Output of a DFT surrogate for materials that may not exist (not simulated directly):

Compound; Symmetry; Case; Functional; Remark; Result
SrNb5Se8; C2/m; (20-1) surface; ML-DFT-r2SCAN; -; work function 3.57 eV
Ga6Cu16Co7; Fm-3m; -; ML-DFT-r2SCAN; -; room-temperature resistivity 23.2 micro-ohm cm
Be3AlPON4(001) surface; P2_1; from the bulk band edges; ML-r2SCAN+rVV10; -; IP 6.72 eV
β-In0.25Al0.75GaO3–β-In0.5Al1.5O3 heterointerface on β-Al0.25Ga1.75O3(001); -; -; an ML model of a dielectric-dependent hybrid + SOC; this method failed a lab check; CBO (β-Al1.5In0.5O3 − β-Al0.75In0.25GaO3) 0.35 eV
BL AcTe2Se; -; -; ML-r2SCAN+rVV10; this method failed a lab check; work of separation 0.361 J m⁻²
HfNi2Si2 on β-Ga2O3(-201); -; -; ML-r2SCAN with HSE06 band edges; this method failed a lab check; electron barrier height -0.22 eV
C8H10N6O5; P2_1; Sn atom occupying a N lattice site, in the growth environment that most promotes this defect; ML-r2SCAN with HSE06 band edges; further charges may be stable; formation energy for EF in the middle of the band gap 3.62 eV
BaGa2Se2S2; Cccm; (001) surface; ML-RPBE; -; E_ads(H) from RPBE 1.50 eV